Estimated by a model fitted to DFT

surrogate HSE06 gives Sc on Hf's site next to Te on O's site in ferroelectric orthorhombic HfO2 a stabilization energy of the pair in Sc_Hf(-1) + Te_O(+4) → Sc_Hf–Te_O(+3) of 1.58 eV.